Task: estimate the ML model of a dielectric-dependent hybrid+SOC result for the SrSnO3/CaZrO3 heterojunction on a (001) AgNbO3 substrate (remark: this method failed a lab check).
Answer: electron barrier from the first layer into the second 1.9 eV

Q: What does ML-r2SCAN give for a neutral O vacancy in Sr2NiWO6 [P21/c] (O-rich)?
A: The defect formation energy is 5.7 eV.

Q: What does ML-r2SCAN give for TaCaSr2O6 [P2_1/c]?
A: The plasma frequency is 0.7 eV.

Task: estimate the ML-r2SCAN result for a (10-11)-oriented NbTiSi surface [P-62m].
Answer: work function 3.8 eV

Task: estimate the ML-r²SCAN+rVV10 result for calcium antimonide (Ca3Sb2) [P-3m1] (evaluated at temperature T = 300 K).
Answer: isotopically pure lattice thermal conductivity 2.0 W/(m K)

Q: What does an ML model of the study of adsorption in HSE06 (starting from r²SCAN's structures) give for a (0001)-oriented Pt2Ni3 surface [R-3m]?
A: The adsorption energy of Cl by HSE06 is 0.1 eV.

Task: estimate the ML model of a learned potential result for amorphous Si64Ti29Y7 oxynitride with 31% N.
Answer: density 3.2 g/cm³

Task: estimate the ML-r2SCAN result for Zr and Mn on each other's sites in ZrMn3Rh4 [Im-3m] (charge: 0).
Answer: energy to exchange two nearby atoms 0.2 eV

Task: estimate the ML-r²SCAN+rVV10 with HSE06 band edges result for V(110) bonded to valentinite-structured Sb2O3(100).
Answer: electron barrier 1.0 eV

Q: What does ML-r²SCAN+rVV10 give for a-HfSrSiON (24.3 at.% Hf, 7.8 at.% Sr, 7.1 at.% Si, 41.4 at.% O and 19.5 at.% N) (remark: a learned potential made the glass)?
A: The formation energy is -2.9 eV/atom.

Task: estimate the ML-r2SCAN result for ZnBePo2 [I-42d].
Answer: electronic permittivity 10

Task: estimate the ML-r²SCAN+rVV10 with HSE06 band edges result for hexagonal Ru2B3(10-10) on monoclinic LaVO4(001) (remark: this method failed a lab check).
Answer: electron barrier 1.0 eV

Q: What does ML-r²SCAN+rVV10 give for a (10-11)-oriented RhScGe surface [P-62m]?
A: The work function is 3.7 eV.

Q: What does ML-r²SCAN with HSE06 band edges give for an oxygen atom occupying a phosphorus lattice site (OP) in cadmium diphosphide (CdP2) [P4_32_12] (remark: further charges may be stable)?
A: The transition level above valence band (+1/0) is 1.1 eV.

Task: estimate the ML-HSE06 result for the (211) facet of potassium hexafluorostannate (K2SnF6) [P4_2/mnm] (from the bulk band edges).
Answer: ionization potential 10.4 eV

Q: What does ML-r²SCAN with HSE06's shift give for amorphous Si29Y20S51 (remark: a learned potential made the glass; this method failed a lab check)?
A: The estimated Tauc gap is 2.6 eV.